Machine-learning estimates, not calculations

Task: estimate the surrogate r²SCAN+rVV10 result for a cubic zinc selenide (110)/rhombohedral RbLaS2(10-11) junction.
Answer: work of separation 0.3 J/m²

Q: What does surrogate r²SCAN+rVV10 give for a cubic xenon(111)/hexagonal potassium phosphide (10-10) junction?
A: The work of separation is 0.2 J/m².

Q: What does surrogate r²SCAN+rVV10 give for an orthorhombic BaPdS2(110)/rutile-type cobalt(II) fluoride (101) junction?
A: The work of separation is 0.6 J/m².

Task: estimate the surrogate r²SCAN+rVV10 result for a cubic zirconium carbide (100)/D8m pentatungsten trisilicide (110) junction.
Answer: work of separation 3.9 J/m²

Q: What does surrogate r²SCAN+rVV10 give for sodium(110) on TaN-ended ditantalum nitride (11−21) (ε-Fe2N structure) (remark: this method has passed no lab check, and failed one on pairs that react)?
A: The work of separation is 1.2 J/m².

Q: What does surrogate r²SCAN+rVV10 give for a pyrite-type palladium diantimonide (100)/cubic boron phosphide (100) junction (remark: this method failed a lab check: work of separation)?
A: The work of separation is 2.2 J/m².

Q: What does surrogate r²SCAN+rVV10 give for Fd-3m LuIr2(110) on F-43m TiPtGe(110) (remark: this method failed a lab check: work of separation)?
A: The work of separation is 4.1 J/m².

Q: What does surrogate r²SCAN+rVV10 give for P63/mmc V2AlC(0001) on P42/mnm TiO2(100) (remark: this method failed a lab check: work of separation)?
A: The work of separation is 2.7 J/m².

Task: estimate the surrogate r²SCAN+rVV10 result for an orthorhombic nickel monosilicide (001)/hexagonal Ta2AlC(0001) junction.
Answer: work of separation 4.5 J/m²

Q: What does surrogate r²SCAN+rVV10 give for a hexagonal SrCuAs(0001)/trigonal hafnium disulfide (0001) junction?
A: The work of separation is 1 J/m².

Q: What does surrogate r²SCAN+rVV10 give for P6/mmm LaGa2(10-12) on P4mm PbTiO3(210) (remark: this method failed a lab check: work of separation)?
A: The work of separation is 2.9 J/m².

Q: What does surrogate r²SCAN+rVV10 give for a cubic LaMg2(111)/orthorhombic Ag3Sn(100) junction?
A: The work of separation is 2 J/m².

Task: estimate the surrogate r²SCAN+rVV10 result for a hexagonal Hf5Ge3(10-10)/cubic scandium arsenide (100) junction.
Answer: work of separation 2.4 J/m²

Q: What does surrogate r²SCAN+rVV10 give for P-62m Pd2Ge(10-10) on Pmmn RuB2(001)?
A: The work of separation is 3.6 J/m².

Task: estimate the surrogate r²SCAN+rVV10 result for an orthorhombic niobium monoboride (111)/hexagonal Zr3Al3C5(0001) junction.
Answer: work of separation 3.3 J/m²

Q: What does surrogate r²SCAN+rVV10 give for Hf(0001) on Pd2Si(10−11) (Fe2P structure) (remark: this method has passed no lab check, and failed one on pairs that react)?
A: The work of separation is 3.9 J/m².

Q: What does surrogate r²SCAN+rVV10 give for a cubic Mo3Ge(100)/tetragonal InGaSb2(100) [zincblende (110)] junction (remark: this method failed a lab check: work of separation)?
A: The work of separation is 2.4 J/m².

Q: What does surrogate r²SCAN+rVV10 give for a tetragonal dinickel boride (101)/cubic antiperovskite Ca3PN(110) junction (remark: this method failed a lab check: work of separation)?
A: The work of separation is 2.1 J/m².

Task: estimate the surrogate r²SCAN+rVV10 result for a tetragonal CuAu(001)/cubic LaNi2(100) junction.
Answer: work of separation 3.3 J/m²

Task: estimate the surrogate r²SCAN+rVV10 result for a cubic CoGa(110)/hexagonal manganese bismuth (10-10) junction.
Answer: work of separation 1.7 J/m²

Task: estimate the surrogate r²SCAN+rVV10 result for Pnma BaCO3(001) on P-62m SrAs(10-10).
Answer: work of separation 0.8 J/m²

Q: What does surrogate r²SCAN+rVV10 give for a hexagonal Pt2Ge(10-10)/tetragonal calcium molybdate (101) junction (remark: this method failed a lab check: work of separation)?
A: The work of separation is 0.7 J/m².

Q: What does surrogate r²SCAN+rVV10 give for a P-Ti3AlC(100)/tetragonal tin(110) junction?
A: The work of separation is 2.3 J/m².

Task: estimate the surrogate r²SCAN+rVV10 result for I-43d Cu15Si4(110) on P-4m2 Ga2AsP(100) [zincblende (110)] (remark: this method failed a lab check: work of separation).
Answer: work of separation 1.6 J/m²

Task: estimate the surrogate r²SCAN+rVV10 result for an orthorhombic zirconium monosilicide (010)/tetragonal tetrapalladium sulfide (001) junction.
Answer: work of separation 4 J/m²

Q: What does surrogate r²SCAN+rVV10 give for F-43m AlP(100) on Fd-3m C(100)?
A: The work of separation is 4.1 J/m².

Q: What does surrogate r²SCAN+rVV10 give for a cubic yttrium dodecaboride (110)/orthorhombic sodium tetrafluoroaluminate (010) junction (remark: this method failed a lab check: work of separation)?
A: The work of separation is 0.7 J/m².

Task: estimate the surrogate r²SCAN+rVV10 result for a monoclinic Pt5Se4(001)/cubic TiW(100) [bcc (100)] junction.
Answer: work of separation 3.2 J/m²

Q: What does surrogate r²SCAN+rVV10 give for sodium(110) on sodium oxide (110) (antifluorite structure) (remark: this method failed a lab check: a work of adhesion's change between two substrates)?
A: The work of separation is 0.6 J/m².

Q: What does surrogate r²SCAN+rVV10 give for a face-centered cubic palladium(111)/tetragonal zinc fluoride (101) junction (remark: this method failed a lab check: work of separation)?
A: The work of separation is 0.8 J/m².

Q: What does surrogate r²SCAN+rVV10 give for a CsCl-type YAg(100)/B1 neodymium monotelluride (100) junction?
A: The work of separation is 1.4 J/m².

Task: estimate the surrogate r²SCAN+rVV10 result for a tetragonal tungsten monoboride (001)/cubic ruthenium ditelluride (110) junction (remark: this method failed a lab check: work of separation).
Answer: work of separation 1.9 J/m²